Estimates for ideal, clean interfaces

formula, theory, remark, work of interfacial separation [J/m^2]
Ni(110) [Fm3̄m]/NiAs(101̄1) [P6₃/mmc] interface, ML-r2SCAN+rVV10, -, 3.9
AlTi₄N₃(0001) [P6₃/mmc]/NbRh₃(110) [Pm3̄m] interface, ML-r2SCAN+rVV10, -, 5.3
Ta₅B₆(010) [Cmmm]/HgCdTe₂(100) [P4̄m2] [zincblende (110)] interface, ML-r2SCAN+rVV10, this method failed a lab check: work of separation, 1.2
Nb₆C₅(110) [C2/m]/TiO₂(101) [I4₁/amd] interface, ML-r2SCAN+rVV10, this method failed a lab check: work of separation, 2.1
Al(110) [Fm3̄m]/PrHg(111) [Pm3̄m] interface, ML-r2SCAN+rVV10, -, 2.1
YSi₂(101̄0) [P6/mmm]/NdB₃O₆(101̄) [C2/c] interface, ML-r2SCAN+rVV10, this method failed a lab check: work of separation, 0.4
TeO₃(011̄2) [R3̄c]/Cu₂O(110) [Pn3̄m] interface, ML-r2SCAN+rVV10, -, 2
Pt₆Si₅(001) [P2₁/m]/Nb₂GaC(0001) [P6₃/mmc] interface, ML-r2SCAN+rVV10, -, 4.6
GeO₂(100) [P4₂/mnm]/In₂Si₂O₇(110) [C2/m] interface, ML-r2SCAN+rVV10, -, 0.4
Imm2 Cu2GeTe3(101) on Pm-3n Nb3Au(111), ML-r2SCAN+rVV10, -, 3.2
TiGa₃(112) [I4/mmm]/YScO₃(100) [Pnma] interface, ML-r2SCAN+rVV10, this method failed a lab check: work of separation, 1.5
YSi₂(101̄0) [P6/mmm]/ZnSnF₆(112̄0) [R3̄] interface, ML-r2SCAN+rVV10, this method failed a lab check: work of separation, 0.7